Crystal & Symmetry & Method & Result \\
\hline
Sr5Ir2O9 & P321 & ML-DFT-HSE06 & electronic permittivity 4.51 \\
C$_{13}$H$_{13}$NO$_2$S & P2$_1$ & ML-DFT-r2SCAN & electronic permittivity by r2SCAN 2.88 \\
BaPb$_2$Co$_3$Ge$_3$O$_{12}$ & P6$_3$ & ML-DFT-r2SCAN & electronic permittivity 4.03 \\
GeAs2 & Pbam & ML-DFT-HSE06 & electronic permittivity 11.6 \\
K3Ti9H11C2Se3N8 & Ama2 & ML-DFT-HSE06 & electronic permittivity 5.82 \\
C$_{24}$H$_{40}$N$_2$O$_{12}$ & P-1 & ML-DFT-r2SCAN & electronic permittivity 2.54 \\
In$_{11}$Sb$_3$O$_{24}$ & P1 & ML-DFT-r2SCAN & electronic permittivity by r2SCAN 4.32 \\
C$_9$H$_{15}$GdO$_{12}$ & Cc & ML-DFT-r2SCAN & electronic permittivity by r2SCAN 2.56 \\
Sr$_3$SnS$_4$ & R-3m & ML-r2SCAN and r2SCAN+rVV10 & electronic permittivity 5.86 \\
Sr6Bi4WCl7O11 & P-1 & ML-r2SCAN+U+rVV10 and HSE06 & electronic permittivity 3.94 \\
MgAl2Se2S2 & R-3m & ML-DFT-r2SCAN & electronic permittivity by r2SCAN 4.75 \\
WN$_2$ & P6$_3$/mmc & ML-DFT-r2SCAN & electronic permittivity 13.9 \\
Hf6H7C5N7O10 & Cmcm & ML-DFT-r2SCAN & electronic permittivity 3.50 \\
Na$_2$ZnBr$_4$ & P2$_1$ & ML-DFT-HSE06 & electronic permittivity 2.87 \\
Zn$_2$GeO$_4$ & Cmc2$_1$ & ML-r2SCAN0 & electronic permittivity 3.65 \\
Na$_2$Hf$_3$O$_6$(O$_2$) & P2$_1$/m & ML-r2SCAN0 & electronic permittivity 2.94 \\